Estimates for ideal, clean interfaces

ML-predicted r2SCAN+rVV10 gives a V2MoO8(010)/Ca3WO6(010) junction an ideal work of separation (W_sep) of 1.8 J/m^2.
ML-predicted r2SCAN+rVV10 predicts that P63/mmc Ru(10-10) on P63/mcm Y5Si3(10-10) has an ideal work of separation (W_sep) of 4.4 J/m^2.
ML-predicted r2SCAN+rVV10 gives an AgCl(100)/Ba3Nb2O8(01-12) junction an ideal work of separation (W_sep) of 0.7 J/m^2.
ML-predicted r2SCAN+rVV10 predicts that Cmcm YGe3(001) on P42/nmc HfO2(100) (remark: this method failed a lab check: work of separation) has an ideal work of separation (W_sep) of 1.1 J/m^2.
ML-predicted r2SCAN+rVV10 predicts that a rhombohedral MoS2(0001)/GaPO4(10-10) junction has an ideal work of separation (W_sep) of 0.2 J/m^2.
ML-predicted r2SCAN+rVV10 gives R-3c Fe2O3(10-11) on Fm-3m HoN(100) an ideal work of separation (W_sep) of 1.9 J/m^2.
ML-predicted r2SCAN+rVV10 gives a Ni3Si(100)/W2C(111) junction an ideal work of separation (W_sep) of 5.1 J/m^2.
ML-predicted r2SCAN+rVV10 gives a TiN(100)/Y2C3(100) junction an ideal work of separation (W_sep) of 1.6 J/m^2.
ML-predicted r2SCAN+rVV10 predicts that P63mc InN(11-20) on Pm-3m SrZrO3(100) has an ideal work of separation (W_sep) of 2.4 J/m^2.
ML-predicted r2SCAN+rVV10 predicts that a Cu2CdSiTe4(001)/FeAs2(101) junction has an ideal work of separation (W_sep) of 1 J/m^2.
ML-predicted r2SCAN+rVV10 gives a Pm(0001)/Ba3P2O8(0001) junction (remark: this method failed a lab check: work of separation) an ideal work of separation (W_sep) of 0.7 J/m^2.
ML-predicted r2SCAN+rVV10 predicts that Ce(111)/N-terminated tungsten carbide-type TaN(10−12) (remark: this method has passed no lab check, and failed one on pairs that react) has a separation work of 3.7 J/m^2.
ML-predicted r2SCAN+rVV10 predicts that a Ru4Si3(001)/Zr3GeO8(101) junction (remark: this method failed a lab check: work of separation) has an ideal work of separation (W_sep) of 1.9 J/m^2.
ML-predicted r2SCAN+rVV10 predicts that a Zr5Ge3(10-10)/CoAsS(100) junction (remark: this method failed a lab check: work of separation) has an ideal work of separation (W_sep) of 3 J/m^2.
ML-predicted r2SCAN+rVV10 predicts that a Pt(111)/Ag2BaS2(0001) junction (remark: this method failed a lab check: work of separation) has an ideal work of separation (W_sep) of 1.6 J/m^2.
ML-predicted r2SCAN+rVV10 predicts that an Ag(111)/CoSi(111) junction has an ideal work of separation (W_sep) of 2.3 J/m^2.